Surrogate-model predictions

## VN(100) on BiOI(001)
surrogate r2SCAN+rVV10 results
remark: this method failed a lab check: work of separation
work of separation: 0.53 J/m²

## P6/mmm BaAg5(0001) on Pm-3m BaSnO3(110)
surrogate r2SCAN+rVV10 results
remark: this method failed a lab check: work of separation
work of separation: 1.5 J/m²